Ag2TeSe2S [Cc]; ML-r2SCAN+rVV10 and r2SCAN; single-crystal elastic constant C44: 16 GPa